Estimates, from a fitted model

# ML-estimated average atomic volume [Å³]; ML-estimated highest phonon frequency [cm-1]
C₃In₈N₄ | 15.8, 839
Ta₀.₀₄₇₆Ti₀.₈₅₂Nb₀.₁₉₀₄Al₀.₉₁ | 16.6, 383
CaSiAs₄H₂O₁₄ | 11.7, 1636
P1̄ P₂HoBH₅BrO₉ | 11.6, 2819
NaCo2P2FO8 | 11.3, 1192
Cu₂O₃F | 10.9, 727
NaNd₃GeO₇ | 14.1, 751
H₁₂PtN₂C₅O₂ | 9.0, 3344
H₆C₆SIClO₄ | 13.2, 3247
SiOCl2 | 25, 1043
CoReGe | 13.0, 305
CuAlTeO | 16.9, 627
Ca3BCBr2N | 21, 1789
DySi0.6B0.4Pt | 17.5, 562
Hf₃Er₂Si₄ | 18.9, 409